Estimates, from a fitted model

Columns: ML-estimated relative permittivity; ML-estimated volume per atom [Å³ per atom]
Fe2(SO3)3 | 6.8 12.93
BaSr₂MgGe₂O₈ | 13 14.10
Sr₃Si₂B₆O₁₆ | 7.9 10.53
cubic PS₂ (#225) | 7.7 23.5
CoAlTiO₄(OH) | 14 9.63
Bi₀.₃Y₀.₇NbCu₀.₀₀₇V₀.₀₀₆O₄.₀₂₂ | 30 12.73
Ti0.72Al0.28O2 | 26 10.48
Cl2CsRb | 6.0 35.8
Ca₅CeGe₂B₃O₁₅ | 12 12.12
BeAlGeO₄(OH) | 7.1 9.14
Sr2CaSi4Bi2O14 | 13 13.78
Ca₂DyNbNd₀.₀₁₃₆Pr₀.₀₀₂₄O₆.₀₃₂ | 27 13.13
rhombohedral calcium neodymium rhodium oxide Ca₃NdRhO₆ (#167) | 14 13.13
Ca₂MgGe₂O₇ | 13 13.57
orthorhombic europium titanium niobium oxide EuTiNbO₆ (#62) | 36 12.29
As₀.₉₇Bi₀.₀₃P₀.₁₅ | 28 22.8
Pr₂CN₂S₂ | 14 19.65
trigonal FePtS₀.₁Te₀.₉O₆ (#163) | 14 11.16
barium tin sulfide Ba₂Sn₃S₈ | 14 26.1
scandium indium oxide ScInO₃ | 14 12.48
Eu₃S₂NO | 17 19.51
orthorhombic samarium gadolinium scandium oxide Sm₀.₉₄Gd₀.₀₆ScO₃ (#62) | 25 12.74
CsLiSn₂Br₅I | 22 34.9
cesium bismuth fluoride Cs₃Bi₂F₉ | 13 20.8